orthorhombic PtO2(010)/fluorite ThO2(110) junction
functional: ML-r²SCAN+rVV10
shortest interatomic distance across the interface: 2.07 angstrom

Ca3Ni4Sb4 (Pmmm, No. 47)
functional: ML-r²SCAN+rVV10
width of the photon-energy range with hyperbolic dispersion: 0.000 eV